Estimates for ideal, clean interfaces

formula & method & remark & interfacial work of separation [J m⁻²] \\
\hline
Pd$_2$Si (11$\bar{2}$1) covered by Pd$_5$B$_2$ (100) & estimated r2SCAN+rVV10 & - & 3 \\
V (100) covered by TaNi$_3$ (100) & estimated r2SCAN+rVV10 & - & 4.4 \\
LiC (112) covered by Zr$_5$Te$_4$ (110) & estimated r2SCAN+rVV10 & this method failed a lab check: work of separation & 0.8 \\
Fm-3m ThN(100) on I4/mmm Gd2BiO2(001) & estimated r2SCAN+rVV10 & - & 2 \\
I4/mmm Mn3Ga(001) on Cmce Ba2PdF6(100) & estimated r2SCAN+rVV10 & this method failed a lab check: work of separation & 1.3 \\
BeS (110) covered by TaSe$_3$ (001) & estimated r2SCAN+rVV10 & this method failed a lab check: work of separation & 0.3 \\
TaB (010) covered by YSe (100) & estimated r2SCAN+rVV10 & - & 2.3 \\
BaTiF6 (11-20) with a BaNiO3 (11-20) overlayer & estimated r2SCAN+rVV10 & - & 0.7 \\
Pnnm PtGe2(110) on P-3m1 TiSe2(0001) & estimated r2SCAN+rVV10 & - & 0.4 \\
Ca$_2$SnO$_4$ (010) covered by PrB$_6$ (111) & estimated r2SCAN+rVV10 & this method failed a lab check: work of separation & 1.7 \\
Pnnm NiSb2(010) on Fm-3m Rh(110) & estimated r2SCAN+rVV10 & - & 3.3 \\
I4/mcm Ir3Si(001) on P-31m PbSb2O6(10-12) & estimated r2SCAN+rVV10 & this method failed a lab check: work of separation & 2.3 \\
Fm-3m Co2MnSn(111) on P42/nmc ZrO2(101) & estimated r2SCAN+rVV10 & this method failed a lab check: work of separation & 1.9 \\
BaNiO3 (11-20) with a FePt (101) overlayer & estimated r2SCAN+rVV10 & this method failed a lab check: work of separation & 1.5 \\
ZnAs$_2$ (100) covered by MgTe (11$\bar{2}$0) & estimated r2SCAN+rVV10 & - & 0.8 \\
P-3m1 HfTe2(0001) on Pm-3m YZn(100) & estimated r2SCAN+rVV10 & - & 1.6 \\
Cu$_2$CdGeS$_4$ (010) covered by CuBSe$_2$ (101) & estimated r2SCAN+rVV10 & - & 0.5 \\
TiS$_3$ (10$\bar{1}$) covered by Nb$_2$C (100) & estimated r2SCAN+rVV10 & this method failed a lab check: work of separation & 3 \\
CsAu (100) covered by LaOBr (001) & estimated r2SCAN+rVV10 & - & 0.4 \\
CaIn$_2$P$_2$ (0001) covered by Cu$_2$GeTe$_3$ (101) & estimated r2SCAN+rVV10 & this method failed a lab check: work of separation & 1.5 \\
KZnF$_3$ (110) covered by Bi$_2$In$_4$S$_9$ (001) & estimated r2SCAN+rVV10 & - & 0.8 \\
Fd-3m LiGa(111) on Pm-3m ScAl3(111) & estimated r2SCAN+rVV10 & - & 1.2 \\
La$_3$TaO$_7$ (110) covered by ZrGe (001) & estimated r2SCAN+rVV10 & this method failed a lab check: work of separation & 2.1 \\
LaYO$_3$ (001) covered by WC (10$\bar{1}$0) & estimated r2SCAN+rVV10 & this method failed a lab check: work of separation & 1.8 \\
P-3m1 Ni2In3(01-11) on F-43m ScPtSb(110) & estimated r2SCAN+rVV10 & this method failed a lab check: work of separation & 1.8 \\
TbN (100) covered by Zr$_3$GeO$_8$ (001) & estimated r2SCAN+rVV10 & - & 1.8 \\
SnF$_3$ (100) covered by Rh$_2$S$_3$ (100) & estimated r2SCAN+rVV10 & - & 0.5 \\
P6422 TaSi2(10-10) on R-3m RbHoSe2(10-14) & estimated r2SCAN+rVV10 & this method failed a lab check: work of separation & 1.2 \\
Pt$_2$Si (101) covered by LaPd$_3$ (100) & estimated r2SCAN+rVV10 & - & 3.1 \\
R-3m TlBiS2(0001) on Fm-3m NaBr(100) & estimated r2SCAN+rVV10 & - & 0.2 \\
LiTa$_3$O$_8$ (010) covered by PdGa (100) & estimated r2SCAN+rVV10 & this method failed a lab check: work of separation & 1.1 \\
orthorhombic BaTiO$_3$ (100) covered by SrZn$_2$P$_2$ (10$\bar{1}$1) & estimated r2SCAN+rVV10 & - & 1.2 \\